A fitted model's guesses for possibly hypothetical materials (not calculations)

Within an ML model of a dielectric-dependent hybrid + spin-orbit coupling, the β-Al1.25In0.25Ga0.5O3/β-(AlxGa1−x)2O3 (x = 0.75) heterojunction, strained to β-Ga2O3 (001) (remark: this method failed a lab check) is found to have a conduction-band offset (β-Al1.5Ga0.5O3 minus β-Al1.25In0.25Ga0.5O3) of 0.6 eV. the Ba0.5Ca0.5Hf0.25Sn0.75O3/CaHfxTi1−xO3 (x = 0.5) heterojunction, strained to KNbO3 (001) was studied in an ML model of a dielectric-dependent hybrid + spin-orbit coupling (remark: this method failed a lab check), where its conduction-band offset (CaHf0.5Ti0.5O3 minus Ba0.5Ca0.5Hf0.25Sn0.75O3) equals 0.1 eV. the lead titanate/silver antimonate heterojunction, strained to KNbO3 (001) was studied in an ML model of a dielectric-dependent hybrid + spin-orbit coupling (remark: this method failed a lab check), where its conduction-band offset (AgSbO3 minus PbTiO3) equals -2.0 eV. Within an ML model of a dielectric-dependent hybrid + spin-orbit coupling, the β-Al1.25In0.25Ga0.5O3/β-(AlxGa1−x)2O3 (x = 0.375) heterojunction, strained to β-Al0.25Ga1.75O3 (−201) (remark: this method failed a lab check) is found to have a conduction-band offset (β-Al0.75Ga1.25O3 minus β-Al1.25In0.25Ga0.5O3) of -0.2 eV. the β-Ga2O3/β-(AlxGa1−x)2O3 (x = 0.75) heterojunction, strained to β-Ga2O3 (010) was studied in an ML model of a dielectric-dependent hybrid + spin-orbit coupling (remark: this method failed a lab check), where its conduction-band offset (β-Al1.5Ga0.5O3 minus β-Ga2O3) equals 1.5 eV. Within an ML model of a dielectric-dependent hybrid + spin-orbit coupling, the β-(InxGa1−x)2O3 (x = 0.125)/β-(AlxGa1−x)2O3 (x = 0.75) heterojunction, strained to β-LuGaO3 (001) (remark: this method failed a lab check) is found to have a conduction-band offset (β-Al1.5Ga0.5O3 minus β-In0.25Ga1.75O3) of 1.5 eV. the β-(AlxGa1−x)2O3 (x = 0.25)/β-AlxIn1−xGaO3 (x = 0.75) heterojunction, strained to β-In0.25Ga1.75O3 (010) was studied in an ML model of a dielectric-dependent hybrid + spin-orbit coupling (remark: this method failed a lab check), where its conduction-band offset (β-Al0.75In0.25GaO3 minus β-Al0.5Ga1.5O3) equals 0.1 eV. β-In0.25Ga1.75O3/β-Al1.25In0.25Ga0.5O3 on β-Al0.5In0.5GaO3(−201) was studied in an ML model of a dielectric-dependent hybrid + spin-orbit coupling (remark: this method failed a lab check), where its conduction-band offset (β-Al1.25In0.25Ga0.5O3 minus β-In0.25Ga1.75O3) equals 0.7 eV. the β-(AlxGa1−x)2O3 (x = 0.375)/β-(AlxGa1−x)2O3 (x = 0.75) heterojunction, strained to β-Ga2O3 (001) was studied in an ML model of a dielectric-dependent hybrid + spin-orbit coupling (remark: this method failed a lab check), where its conduction-band offset (β-Al1.5Ga0.5O3 minus β-Al0.75Ga1.25O3) equals 0.6 eV. Within an ML model of a dielectric-dependent hybrid + spin-orbit coupling, the KxNa1−xNbO3 (x = 0.5)/KTaxNb1−xO3 (x = 0.5) heterojunction, strained to NdScO3 (001) (remark: this method failed a lab check) is found to have a conduction-band offset (KTa0.5Nb0.5O3 minus K0.5Na0.5NbO3) of 0.2 eV. the bismuth indate/lanthanum scandate heterojunction, strained to SrTiO3 (001) was studied in an ML model of a dielectric-dependent hybrid + spin-orbit coupling (remark: this method failed a lab check), where its conduction-band offset (LaScO3 minus BiInO3) equals 1.8 eV. Within an ML model of a dielectric-dependent hybrid + spin-orbit coupling, the lanthanum gallate/lead titanate heterojunction, strained to NaTa0.25Sb0.75O3 (001) (remark: this method failed a lab check) is found to have a conduction-band offset (PbTiO3 minus LaGaO3) of -2.2 eV. LaGa0.25Sc0.75O3/CaZrO3 on PrScO3(001) was studied in an ML model of a dielectric-dependent hybrid + spin-orbit coupling (remark: this method failed a lab check), where its conduction-band offset (CaZrO3 minus LaGa0.25Sc0.75O3) equals -0.8 eV. Within an ML model of a dielectric-dependent hybrid + spin-orbit coupling, LaSc0.25In0.75O3/LaScO3 on NaTaO3(001) (remark: this method failed a lab check) is found to have a conduction-band offset (LaScO3 minus LaSc0.25In0.75O3) of 0.4 eV. Within an ML model of a dielectric-dependent hybrid + spin-orbit coupling, the SrSnxTi1−xO3 (x = 0.75)/lead zirconate heterojunction, strained to LaSc0.75In0.25O3 (001) (remark: this method failed a lab check) is found to have a conduction-band offset (PbZrO3 minus SrSn0.75Ti0.25O3) of -0.4 eV. the LaAlxSc1−xO3 (x = 0.5)/yttrium indium oxide heterojunction, strained to AgTaO3 (001) was studied in an ML model of a dielectric-dependent hybrid + spin-orbit coupling (remark: this method failed a lab check), where its conduction-band offset (YInO3 minus LaAl0.5Sc0.5O3) equals -1.3 eV.